Estimates for ideal, clean interfaces

1. hexagonal C(0001) on top of wurtzite CuI(0001)B: ML-r2SCAN+rVV10 (remark: this method failed a lab check: work of separation) work of separation (WoS) 0.22 J/m2
2. VSi2(11−21) covered by TiAl(101): ML-r2SCAN+rVV10 (remark: this method has passed no lab check, and failed one on pairs that react) interfacial cleavage energy 3.53 J/m2
3. rhombohedral NaScO2(10-14) on top of cubic Li2AgSb(100): ML-r2SCAN+rVV10 work of separation (WoS) 0.9 J/m2
4. Pm-3n V3Sn(100) on P4/mmm PdHg(101): ML-r2SCAN+rVV10 work of separation (WoS) 2.49 J/m2
5. P6/mmm SrPd5(0001) on Pnma BaCl2(001): ML-r2SCAN+rVV10 (remark: this method failed a lab check: work of separation) work of separation (WoS) 0.77 J/m2
6. fcc Pd(111) on top of cubic ScSe(100): ML-r2SCAN+rVV10 work of separation (WoS) 3 J/m2
7. Y-terminated YB2(0001) covered by Ru(0001): ML-r2SCAN+rVV10 (remark: this method has passed no lab check, and failed one on pairs that react) interfacial cleavage energy 3.82 J/m2
8. Pm-3m HoRh(110) on Pnma Co2Si(101): ML-r2SCAN+rVV10 work of separation (WoS) 3.65 J/m2
9. Pnma SrRuO3(010) on Pm-3m TbMg(110): ML-r2SCAN+rVV10 work of separation (WoS) 4.71 J/m2
10. cubic ZnSe(100) on top of half-Heusler NbFeSb(100): ML-r2SCAN+rVV10 work of separation (WoS) 1.75 J/m2
11. orthorhombic SrH2(001) on top of orthorhombic InVO4(010): ML-r2SCAN+rVV10 work of separation (WoS) 1.25 J/m2
12. cubic HfRu(100) on top of monoclinic Ba3P14(010): ML-r2SCAN+rVV10 (remark: this method failed a lab check: work of separation) work of separation (WoS) 3.02 J/m2
13. wurtzite-derived Zn2PN3(100) on top of 4H SiC(11-20): ML-r2SCAN+rVV10 work of separation (WoS) 3.69 J/m2
14. cubic LuRh2(100) on top of orthorhombic Ni2Ge(100): ML-r2SCAN+rVV10 work of separation (WoS) 3.36 J/m2
15. cubic GaN(111)B on top of orthorhombic PtF4(100): ML-r2SCAN+rVV10 work of separation (WoS) 1.87 J/m2
16. tetragonal TiH2(112) on top of rhombohedral MoB2(10-11): ML-r2SCAN+rVV10 work of separation (WoS) 3.34 J/m2
17. P-3m1 PtTe2(0001) on C2/c CaAl4O7(100): ML-r2SCAN+rVV10 (remark: this method failed a lab check: work of separation) work of separation (WoS) 0.38 J/m2
18. orthorhombic Ni2Ge(001) on top of rhombohedral Sb2Te3(0001): ML-r2SCAN+rVV10 (remark: this method failed a lab check: work of separation) work of separation (WoS) 1.48 J/m2
19. fcc Cu(111) on top of hexagonal LiPd(10-11): ML-r2SCAN+rVV10 work of separation (WoS) 2.66 J/m2
20. cubic YIr2(111) on top of tetragonal GeO2(100): ML-r2SCAN+rVV10 (remark: this method failed a lab check: work of separation) work of separation (WoS) 2.3 J/m2
21. cubic BaSe(100) on top of tetragonal Ca4Sb2O(001): ML-r2SCAN+rVV10 work of separation (WoS) 0.99 J/m2
22. tetragonal HfH2(112) on top of rhombohedral MoB2(10-11): ML-r2SCAN+rVV10 work of separation (WoS) 2.91 J/m2
23. orthorhombic Cr3C2(101) on top of ε-GaSe(0001): ML-r2SCAN+rVV10 (remark: this method failed a lab check: work of separation) work of separation (WoS) 0.83 J/m2
24. tetragonal Ti2N(111) on top of rhombohedral NiS(02-21): ML-r2SCAN+rVV10 work of separation (WoS) 4.07 J/m2